Approximate values from a learned model (not first-principles results).

W with Ge in solid solution (550 K) by ML-DFT (r2SCAN) → free energy of grain boundary segregation -1.52 eV
manganese niobium vanadium oxide (Mn2NbV3O12) in Pm by ML-r2SCAN+U → estimated band gap 1.17 eV
melt-quenched amorphous Hf0.59Ta0.18Zr0.12Al0.11Ox by ML-r2SCAN+rVV10 (remark: a learned potential made the glass) → formation energy relative to the pure elements -3.54 eV atom⁻¹
C2Se2 in Pbca by ML-HSE06 with spin-orbit coupling where it matters, averaged at 300 K → ⟨m_h*⟩ (HSE06) 1.82 m_0
Ge7O16PbTi4 in R3m, interstitial germanium (Ge_i) by ML-r2SCAN with HSE06 band edges (remark: further charges may be stable) → E(+/0) - E_VBM 1.98 eV
sodium cobalt tin sulfide (Na2CoSnS4) in Pc, (110) surface, from the bulk band edges by ML-DFT (r2SCAN) → ionization potential (IP) 5.37 eV
bilayer BaSbS2F by ML-r2SCAN+rVV10 (remark: this method failed a lab check) → ideal work of separation 0.351 J/m^2
Zr3CdN in Pm-3m by ML-DFT (r2SCAN) → ΔH_f -0.88 eV atom⁻¹